Compound & Symmetry & Method & Daylight through a 10 nm film [%] \\
\hline
La8TeRh2C4S & P-3m1 & ML-r²SCAN & 34 \\
Sc$_{3}$SbN$_{4}$ & No. 65 & ML-r²SCAN & 57 \\
Ba$_{6}$EuZn$_{3}$B$_{4}$N$_{5}$ & No. 129 & ML-r²SCAN & 62 \\
CoPd$_{7}$Zn$_{2}$ & No. 139 & ML-r²SCAN & 23 \\
SrIrAg$_{4}$ & No. 51 & ML-r²SCAN & 30 \\
CaBiRhO$_{6}$ & No. 163 & ML-r²SCAN & 70 \\
Bi$_{2}$RuPtRh$_{2}$ & No. 164 & ML-r²SCAN & 18 \\
CuSi$_{4}$Ni$_{10}$Mo$_{5}$Rh$_{6}$ & No. 187 & ML-r²SCAN & 14 \\
Ag$_{6}$Au$_{2}$Zn & No. 12 & ML-r²SCAN & 50 \\
La$_{3}$ScAl$_{8}$ & No. 160 & ML-r²SCAN & 16 \\
TmRu$_{2}$Ge$_{2}$ & No. 139 & ML-r²SCAN & 30 \\
Ca$_{2}$AgGa$_{7}$ & No. 99 & ML-r²SCAN & 15 \\
Tm$_{6}$Bi$_{5}$Te & No. 12 & ML-r2SCAN+rVV10 & 30 \\
Hf$_{4}$IrAl$_{3}$ & No. 123 & ML-r²SCAN & 21 \\
Tb$_{2}$ZnGa$_{3}$Ge$_{2}$SbAu$_{10}$ & No. 2 & ML-r²SCAN & 21 \\
Ba6AuIn2N & P21/c & ML-r²SCAN & 44 \\
Mg$_{2}$AuSn & No. 123 & ML-r²SCAN & 28 \\
La2ZnSi4Ni2Au & P-4m2 & ML-r²SCAN & 24 \\
MnVNbO & No. 129 & ML-r2SCAN+rVV10 & 21 \\
Pt₆RuIrCu₄Mg₄ & I4/mmm, tetragonal & ML-r²SCAN & 21 \\
Sc$_{6}$RhP$_{2}$ & No. 189 & ML-r²SCAN & 41 \\
Ca$_{3}$Ir$_{2}$In$_{3}$ & No. 63 & ML-r²SCAN & 31 \\
YSc$_{2}$AgC & No. 107 & ML-r²SCAN & 31 \\
Mn$_{4}$AlZnN$_{2}$ & No. 187 & ML-r²SCAN & 25 \\